At the ML-r2SCAN meta-GGA level, a dilute solid solution of gallium in Tm (P6₃/mmc) shows a solution energy relative to the elemental solute of -0.93 eV.